ZrPa2C2 (R-3m)
functional: ML-DFT-LDA
predicted energy band gap: 0.00 eV

SrNi6P2 (P4/mmm)
functional: ML-r2SCAN meta-GGA
predicted energy band gap: 0.00 eV

Ca(ClO3)2 (P21)
functional: ML-r2SCAN+U
predicted energy band gap: 5.71 eV

Mo2Se3S4 (C2)
functional: ML-r2SCAN+rVV10
predicted energy band gap: 1.31 eV